Surrogate-model predictions

L12 HfIr3(100)/tetragonal TiAl3(001) junction by estimated r2SCAN+rVV10 → work of separation 6.71 J/m2
P42/mnm MgH2(101) on F-43m GaN(110) by estimated r2SCAN+rVV10 → work of separation 2.05 J/m2